Neural-network predictions for materials that may not exist (not first-principles results).

Q: What does ML-HSE06 + spin-orbit coupling give for GaAs0.375P0.625/Zn0.9375Mg0.0625S0.3125Se0.6875 on GaAs(001) (remark: this method failed a lab check)?
A: The electron barrier from the first layer into the second is -0.11 eV.

Task: estimate the ML-HSE06 + spin-orbit coupling result for the InₓGa₁₋ₓP (x = 0.4375)/GaP₁₋ₓSbₓ (x = 0.3125) heterojunction on Ge(110) (remark: this method failed a lab check).
Answer: electron barrier from the first layer into the second 0.12 eV

Task: estimate the ML-HSE06 + spin-orbit coupling result for In0.6875Al0.125Ga0.1875As0.1875P0.8125/In0.9375Ga0.0625P on In0.75Al0.25As(001) (remark: this method failed a lab check).
Answer: electron barrier from the first layer into the second -0.09 eV

Task: estimate the ML-HSE06 + spin-orbit coupling result for the In₀.₁₂₅Ga₀.₈₇₅As₀.₆₈₇₅Sb₀.₃₁₂₅/InₓAl₁₋ₓP (x = 0.375) heterojunction on Si₀.₉₀₆₂₅Sn₀.₀₉₃₇₅(110) (remark: this method failed a lab check).
Answer: electron barrier from the first layer into the second 0.07 eV

Q: What does ML-HSE06 + spin-orbit coupling give for the In₀.₂₅Ga₀.₇₅As₀.₂₅Sb₀.₇₅/In₀.₁₂₅Al₀.₁₂₅Ga₀.₇₅As₀.₅Sb₀.₅ heterojunction on GaSb(001) (remark: this method failed a lab check)?
A: The electron barrier from the first layer into the second is 0.00 eV.

Q: What does ML-HSE06 + spin-orbit coupling give for AlAs0.625P0.375/In0.25Ga0.75As0.5P0.5 on GaAs(001) (remark: this method failed a lab check)?
A: The electron barrier from the first layer into the second is 0.11 eV.

Q: What does ML-HSE06 + spin-orbit coupling give for AlP/In0.125Ga0.875As0.5625P0.4375 on Zn0.375Cd0.625Se(001) (remark: this method failed a lab check)?
A: The electron barrier from the first layer into the second is 0.12 eV.

Q: What does ML-HSE06 + spin-orbit coupling give for the InP/Al₀.₃₇₅Ga₀.₆₂₅As₀.₃₁₂₅P₀.₆₈₇₅ heterojunction on InP(001) (remark: this method failed a lab check)?
A: The electron barrier from the first layer into the second is 0.18 eV.

Task: estimate the ML-HSE06 + spin-orbit coupling result for In0.625Ga0.375As/In0.3125Ga0.6875As0.4375Sb0.5625 on GaSb(001) (remark: this method failed a lab check).
Answer: electron barrier from the first layer into the second 0.38 eV

Q: What does ML-HSE06 + spin-orbit coupling give for the InₓGa₁₋ₓP (x = 0.3125)/In₀.₁₈₇₅Ga₀.₈₁₂₅As₀.₅₆₂₅P₀.₄₃₇₅ heterojunction on GaAs(001) (remark: this method failed a lab check)?
A: The electron barrier from the first layer into the second is -0.20 eV.

Q: What does ML-HSE06 + spin-orbit coupling give for the CdS₁₋ₓTeₓ (x = 0.25)/GaAs₁₋ₓSbₓ (x = 0.25) heterojunction on InP(001) (remark: this method failed a lab check)?
A: The electron barrier from the first layer into the second is 0.20 eV.

Q: What does ML-HSE06 + spin-orbit coupling give for the InAs₁₋ₓSbₓ (x = 0.0625)/AlₓGa₁₋ₓSb (x = 0.6875) heterojunction on GaAs₀.₀₆₂₅Sb₀.₉₃₇₅(001) (remark: this method failed a lab check)?
A: The electron barrier from the first layer into the second is 1.37 eV.

Q: What does ML-HSE06 + spin-orbit coupling give for ZnO/Al0.625Ga0.375N on GaN(0001) (remark: this method failed a lab check)?
A: The electron barrier from the first layer into the second is 1.13 eV.

Q: What does ML-HSE06 + spin-orbit coupling give for the AlP₁₋ₓSbₓ (x = 0.9375)/In₀.₉₃₇₅Al₀.₀₆₂₅As₀.₅Sb₀.₅ heterojunction on InP(110) (remark: this method failed a lab check)?
A: The electron barrier from the first layer into the second is -0.50 eV.

Q: What does ML-HSE06 + spin-orbit coupling give for the AlₓGa₁₋ₓAs (x = 0.0625)/InₓGa₁₋ₓAs (x = 0.375) heterojunction on GaSb(001) (remark: this method failed a lab check)?
A: The electron barrier from the first layer into the second is -0.15 eV.

Task: estimate the ML-HSE06 + spin-orbit coupling result for the MgS₁₋ₓTeₓ (x = 0.6875)/InAs₁₋ₓSbₓ (x = 0.25) heterojunction on Al₀.₃₁₂₅Ga₀.₆₈₇₅Sb(001) (remark: this method failed a lab check).
Answer: electron barrier from the first layer into the second -1.54 eV

Q: What does ML-HSE06 + spin-orbit coupling give for the In₀.₅Al₀.₃₁₂₅Ga₀.₁₈₇₅Sb/InₓAl₁₋ₓSb (x = 0.625) heterojunction on In₀.₃₇₅Ga₀.₆₂₅Sb(001) (remark: this method failed a lab check)?
A: The electron barrier from the first layer into the second is 0.10 eV.

Q: What does ML-HSE06 + spin-orbit coupling give for the Si₁₋ₓGeₓ (x = 0.34375)/Si₀.₈₄₃₇₅Ge₀.₁₂₅Sn₀.₀₃₁₂₅ heterojunction on Ge(110) (remark: this method failed a lab check)?
A: The electron barrier from the first layer into the second is -0.09 eV.

Task: estimate the ML-HSE06 + spin-orbit coupling result for the AlAs₁₋ₓSbₓ (x = 0.9375)/AlSb heterojunction on GaSb(001) (remark: this method failed a lab check).
Answer: electron barrier from the first layer into the second 0.01 eV

Task: estimate the ML-HSE06 + spin-orbit coupling result for the Si₁₋ₓGeₓ (x = 0.78125)/Si₁₋ₓGeₓ (x = 0.4375) heterojunction on Si(001) (remark: this method failed a lab check).
Answer: electron barrier from the first layer into the second -0.14 eV

Q: What does ML-HSE06 + spin-orbit coupling give for the In₀.₆₈₇₅Al₀.₂₅Ga₀.₀₆₂₅P/Al₀.₄₃₇₅Ga₀.₅₆₂₅As₀.₀₆₂₅Sb₀.₉₃₇₅ heterojunction on InP(001) (remark: this method failed a lab check)?
A: The electron barrier from the first layer into the second is 0.32 eV.

Task: estimate the ML-HSE06 + spin-orbit coupling result for the AlₓGa₁₋ₓAs (x = 0.4375)/ZnₓCd₁₋ₓSe (x = 0.875) heterojunction on GaAs(110) (remark: this method failed a lab check).
Answer: electron barrier from the first layer into the second -0.47 eV

Task: estimate the ML-HSE06 + spin-orbit coupling result for the ZnS₁₋ₓSeₓ (x = 0.875)/Hg₀.₁₈₇₅Cd₀.₁₂₅Mg₀.₆₈₇₅Se heterojunction on InP(001) (remark: this method failed a lab check).
Answer: electron barrier from the first layer into the second -0.27 eV

Q: What does ML-HSE06 + spin-orbit coupling give for the AlSb/Ge heterojunction on InP(001) (remark: this method failed a lab check)?
A: The electron barrier from the first layer into the second is -0.55 eV.